ML estimates for possibly hypothetical materials:

Na-Y-Ag-Pd compound Na<sub>7</sub>Y<sub>16</sub>Ag<sub>8</sub>Pd in Fm-3m, (111)-oriented surface
functional: ML-r²SCAN
work function: 2.76 eV

strontium phosphide (SrP<sub>3</sub>) in C2/m, O<sub>P</sub> center
functional: ML-r2SCAN with HSE06 band edges
remark: further charges may be stable
transition level above valence band (0/-1): 0.36 eV